{"compound": "C8H16LiNO", "space_group": "P-1", "method": "ML-r2SCAN+rVV10", "vib. free energy (1000 K) [meV atom⁻¹]": 44}